{"formula": "Ba2ErV3O11", "sg": "P21/c", "case": "(10-2) surface, from the bulk band edges", "xc": "ML-r2SCAN+U", "remark": "4f levels left out", "ionization potential (IP) [eV]": 7.31}
{"formula": "C10H9I3N2(1-12) slab", "sg": "P-1", "case": "from the bulk band edges", "xc": "ML-r2SCAN+rVV10", "ionization potential (IP) [eV]": 5.58}
{"formula": "SnSe(110) slab", "sg": "Pmn21", "case": "from the bulk band edges", "xc": "ML-r2SCAN", "ionization potential (IP) [eV]": 4.76}
{"formula": "ZnGa2Te4(110) slab", "sg": "I-4", "case": "from the bulk band edges", "xc": "ML-HSE06", "ionization potential (IP) [eV]": 5.80}
{"formula": "YSi3N5(011) slab", "sg": "P212121", "case": "from the bulk band edges", "xc": "ML-HSE06", "ionization potential (IP) [eV]": 6.16}
{"formula": "BaNiSnO4", "sg": "Imma", "case": "(101) surface, from the bulk band edges", "xc": "ML-HSE06", "ionization potential (IP) [eV]": 3.28}
{"formula": "Sr2CrO5", "sg": "C2/m", "case": "(100) surface, from the bulk band edges", "xc": "ML-r2SCAN", "ionization potential (IP) [eV]": 5.81}
{"formula": "MgTa2O6(110) slab", "sg": "P42/mnm", "case": "from the bulk band edges", "xc": "ML-r2SCAN", "ionization potential (IP) [eV]": 7.87}
{"formula": "Ba3SrNb2Sn6O18(10-1) slab", "sg": "P21", "case": "from the bulk band edges", "xc": "ML-HSE06", "ionization potential (IP) [eV]": 4.73}
{"formula": "BaCaSi(100) slab", "sg": "Pnma", "case": "from the bulk band edges", "xc": "ML-r2SCAN", "ionization potential (IP) [eV]": 1.96}
{"formula": "FeAsS3", "sg": "C2/m", "case": "(001) surface, from the bulk band edges", "xc": "ML-r2SCAN+rVV10", "ionization potential (IP) [eV]": 5.51}
{"formula": "Ba2NiF6(311) slab", "sg": "Cmce", "case": "from the bulk band edges", "xc": "ML-r2SCAN", "ionization potential (IP) [eV]": 6.87}
{"formula": "SrCoOS(212) slab", "sg": "P-1", "case": "from the bulk band edges", "xc": "ML-r2SCAN", "ionization potential (IP) [eV]": 4.40}
{"formula": "BaTeO3(01-12) slab", "sg": "R-3m", "case": "from the bulk band edges", "xc": "ML-r2SCAN+U", "ionization potential (IP) [eV]": 5.21}
{"formula": "Ca3In2O5F2(100) slab", "sg": "I4/mmm", "case": "from the bulk band edges", "xc": "ML-r2SCAN", "ionization potential (IP) [eV]": 4.50}
{"formula": "ZrIBr(100) slab", "sg": "Pnnm", "case": "from the bulk band edges", "xc": "ML-HSE06", "ionization potential (IP) [eV]": 4.17}